ML estimates for materials that may not exist (not first-principles results).

With ML-hybrid DFT (HSE06), we obtain for LiMgYH6 (space group F-43m) an estimated band gap of 3.53 eV.

With ML-DFT (r2SCAN), we obtain for Bi5In4Mg5Y6 (space group No. 44) a plasma frequency of 2.29 eV.

Calculations on monolayer MoSSe (Se side down) supported on Cu3Au(111) with ML-r2SCAN+rVV10 with HSE06 band edges (remark: this method failed a lab check) yield an electron barrier of 0.76 eV.

With ML-r2SCAN+rVV10 with HSE06 band edges, we obtain for Nb_{Mo} in molybdenum sulfide selenide (MoSeS) (space group No. 187) (remark: further charges may be stable) a transition level above valence band (0/-1) of 0.06 eV.

Calculations on Ir8Hf13Sb8 (space group I-4m2) with ML-DFT (r2SCAN) yield a formation energy of -0.91 eV/atom.

With ML-DFT (r2SCAN), we obtain for ZrRuSi on diamond(110) an interface energy of 3.89 J/m².

With ML-DD-RSH-CAM, we obtain for H_{O} in benitoite-type barium zirconium silicate (remark: further charges may be stable) a transition level above valence band (0/-1) of 7.03 eV.

Calculations on the interface between HfC and c-BN(110) with ML-DFT (r2SCAN) yield an interface energy of 3.66 J/m².